{"compound": "Mg3Hf2O7 (001)", "space_group": "Cmcm, no. 63", "method": "ML-DFT-r2SCAN", "ionization energy [eV]": 6.48}
{"compound": "Ni2BiNbO6 (111)", "space_group": "C2/m, no. 12", "method": "ML-r2SCAN+rVV10", "ionization energy [eV]": 5.65}